Machine-learning estimates, not calculations

When F-43m ZnSe (110) on Pnma P₂O₅ (100) is calculated with ML-r²SCAN+rVV10, the work per unit area to separate the interface into two free surfaces is 0.2 J/m2.
We ran ML-r²SCAN+rVV10 on P6₃/mmc AlTi₄N₃ (0001) on P6₃/mmc Tm (10-10) and found that its work per unit area to separate the interface into two free surfaces is 3.2 J/m2.
When Fm-3m Pt(111) on I-42d CuGaSe2(101) is calculated with ML-r²SCAN+rVV10 (remark: this method failed a lab check: work of separation), the work per unit area to separate the interface into two free surfaces is 1.7 J/m2.
We ran ML-r²SCAN+rVV10 on P-43m Cu₃TaS₄ (110) on R-3c Fe₂O₃ (01-12) and found that its work per unit area to separate the interface into two free surfaces is 0.7 J/m2.
When Cmcm YGe (001) on F-43m SiC (100) is calculated with ML-r²SCAN+rVV10 (remark: this method failed a lab check: work of separation), the work per unit area to separate the interface into two free surfaces is 3.6 J/m2.
When Fm-3m Al (110) on P6₃/mmc La (0001) is calculated with ML-r²SCAN+rVV10, the work per unit area to separate the interface into two free surfaces is 2.2 J/m2.
We ran ML-r²SCAN+rVV10 on P-421c Pd4S(110) on Cmc21 Gd3GaO6(110) (remark: this method failed a lab check: work of separation) and found that its work per unit area to separate the interface into two free surfaces is 1.9 J/m2.
When I4/mmm CaO₂ (001) on Pnma Sr₃SiO (010) is calculated with ML-r²SCAN+rVV10, the work per unit area to separate the interface into two free surfaces is 1.4 J/m2.
We ran ML-r²SCAN+rVV10 on R-3m Bi₂Te₂Se (0001) on R-3m Bi₂GeTe₄ (0001) and found that its work per unit area to separate the interface into two free surfaces is 0.3 J/m2.
When R-3m Sb (0001) on R-3m Th₃N₄ (0001) is calculated with ML-r²SCAN+rVV10 (remark: this method failed a lab check: work of separation), the work per unit area to separate the interface into two free surfaces is 0.5 J/m2.
We ran ML-r²SCAN+rVV10 on P6₃/mmc Ti (0001) on R-3m PtCoO₂ (11-20) and found that its work per unit area to separate the interface into two free surfaces is 5.2 J/m2.
We ran ML-r²SCAN+rVV10 on P6₃/mmc Tb (10-10) on P-6m2 WN (10-12) and found that its work per unit area to separate the interface into two free surfaces is 4.3 J/m2.